Estimates for ideal, clean interfaces

Calculations on R-3c GaF3(01-12) on P4/nmm SmSF(001) with ML-estimated r²SCAN+rVV10 yield a work of separation W_sep of 0.64 J m-2.

With ML-estimated r²SCAN+rVV10, we obtain for CuGaSe2(110) with a PrPt2(110) overlayer (remark: this method failed a lab check: work of separation) a work of separation W_sep of 1.82 J m-2.

With ML-estimated r²SCAN+rVV10, we obtain for Pm-3m HoTl(110) on I41/a BaMoO4(101) (remark: this method failed a lab check: work of separation) a work of separation W_sep of 1.01 J m-2.

Calculations on Co2FeGa(100) with a TaNi2(001) overlayer with ML-estimated r²SCAN+rVV10 yield a work of separation W_sep of 4.52 J m-2.

Calculations on AlF3(01-12) with a Zr3GeO8(001) overlayer with ML-estimated r²SCAN+rVV10 yield a work of separation W_sep of 1.42 J m-2.

With ML-estimated r²SCAN+rVV10, we obtain for Im-3m Li(110) on I4/mmm Sr4As2O(001) (remark: this method failed a lab check: work of separation) a work of separation W_sep of 0.66 J m-2.

Calculations on TiAl(101) with a Ta2Ni(110) overlayer with ML-estimated r²SCAN+rVV10 yield a work of separation W_sep of 4.8 J m-2.

Calculations on Cu2GeTe3(121) with a V(110) overlayer with ML-estimated r²SCAN+rVV10 yield a work of separation W_sep of 2.75 J m-2.